Surrogate-model predictions

formula; system; theory; result
m-HfO2; Y-on-Hf substitution with B occupying one Hf site as its nearest neighbour; ML-predicted HSE06; binding energy at E_F = mid-gap 0.28 eV
3C-SiC; one Lu atom in place of a host Si atom paired with substitutional As on the Si site at nearest-neighbour distance; ML-predicted HSE06; binding energy for As_Si(+1) + Lu_Si(0) → As_Si–Lu_Si(+1) 0.16 eV